Q: What does ML-HSE06 + SOC give for the GaAsP (P fraction 0.625)/In<sub>0.3125</sub>Al<sub>0.6875</sub>As<sub>0.8125</sub>Sb<sub>0.1875</sub> heterojunction on a (110) GaAs substrate (remark: this method failed a lab check)?
A: The VBM of GaAs<sub>0.375</sub>P<sub>0.625</sub> relative to In<sub>0.3125</sub>Al<sub>0.6875</sub>As<sub>0.8125</sub>Sb<sub>0.1875</sub> is -0.4 eV.

Task: estimate the ML-HSE06 + SOC result for the AlSb/AlGaSb (Al fraction 0.625) heterojunction on a (001) InAs<sub>0.5</sub>Sb<sub>0.5</sub> substrate (remark: this method failed a lab check).
Answer: VBM of AlSb relative to Al<sub>0.625</sub>Ga<sub>0.375</sub>Sb -0.2 eV

Task: estimate the ML-HSE06 + SOC result for the In<sub>0.3125</sub>Al<sub>0.1875</sub>Ga<sub>0.5</sub>N/AlN heterojunction on a (0001) Al<sub>0.5</sub>Ga<sub>0.5</sub>N substrate (remark: this method failed a lab check).
Answer: VBM of In<sub>0.3125</sub>Al<sub>0.1875</sub>Ga<sub>0.5</sub>N relative to AlN 0.9 eV

Q: What does ML-HSE06 + SOC give for the InAlAs (In fraction 0.8125)/InAlAs (In fraction 0.9375) heterojunction on a (001) GaSb substrate (remark: this method failed a lab check)?
A: The VBM of In<sub>0.8125</sub>Al<sub>0.1875</sub>As relative to In<sub>0.9375</sub>Al<sub>0.0625</sub>As is 0.0 eV.